CaBi2O4 (space group P2/m, #10) / ML-HSE / estimated band gap 2.56 eV
YAl3Cr6O24 (space group P21) / ML-GW (G0W0 from r2SCAN) / estimated band gap 4.67 eV
SrCu(SeO3)2 (space group C2/c, #15) / ML-HSE / estimated band gap 3.87 eV
Ca4Sb3 (space group I-43d, #220) / ML-HSE / estimated band gap 0.00 eV
Sr6LiAg3F16 (space group C2/m) / ML-HSE / estimated band gap 4.46 eV
BaHf(AsO4)2 (space group C2/m, #12) / ML-HSE / estimated band gap 5.95 eV
EuCd4Ni2H18Ru (space group Pm, #6) / ML-HSE / estimated band gap 0.16 eV
PdZr2S4 (space group Cm, #8) / ML-HSE / estimated band gap 0.91 eV
CsBe5H11 (space group P-1) / ML-HSE / estimated band gap 5.90 eV
LaY3Lu2Fe6O18 (space group P-1) / ML-HSE / estimated band gap 3.40 eV
ZrNBr (space group P4/nmm) / ML-HSE / estimated band gap 2.82 eV
Cs2Sn3Br8 (space group C2/m, #12) / ML-HSE / estimated band gap 3.23 eV
CuGaGeP3 (space group P1, #1) / ML-HSE / estimated band gap 0.00 eV
sodium diselenide (space group C2/m, #12) / ML-HSE / estimated band gap 1.41 eV
NaCdAlCl6 (space group C2) / ML-HSE / estimated band gap 5.62 eV
ZrPtPo (space group F-43m, #216) / ML-HSE / estimated band gap 0.81 eV
Co2TiSn (space group Fm-3m) / ML-G0W0 with spin-orbit coupling / estimated band gap 0.56 eV
Cu8SiS6 (space group Pmn21) / ML-HSE / estimated band gap 1.95 eV
NaMgAl3TiC2O12 (space group C2, #5) / ML-HSE / estimated band gap 4.85 eV
Cd2RhN2Br (space group R-3m, #166) / ML-HSE / estimated band gap 1.35 eV
LaGa3GeSbO10 (space group Cc, #9) / ML-HSE / estimated band gap 1.63 eV
YSrHgSn (space group F-43m, #216) / ML-HSE / estimated band gap 0.00 eV
Al2Se (space group P-3m1, #164) / ML-HSE06+D3 / estimated band gap 0.00 eV
HgMoSe2 (space group R3m, #160) / ML-HSE / estimated band gap 0.89 eV